Estimates, from a fitted model

# ML-estimated thermal conductivity [W/(cm K)]; ML-estimated volume per atom [Å³]; ML-estimated modulus of compression [GPa]; ML-estimated formation enthalpy [eV/atom]; ML-estimated shear modulus [GPa]
VBRu = 0.27, 10.8, 291, -0.54, 150
GeBaTe₃ = 0.0058, 35, 23.9, -0.9, 11
NaI0.95Br0.05 = 0.013, 34, 16.5, -1.5, 9
Sr4HoDy3O10 = 0.014, 15.7, 110, -3.5, 61
Rb2Fe4O7 = 0.042, 14.6, 84, -1.8, 35
CuTmO2 = 0.060, 14.7, 135, -2.7, 42
AsSbS₂O = 0.013, 21, 23.8, -0.59, 16
Y₂Zr₂Se₇ = 0.010, 25, 58, -1.8, 29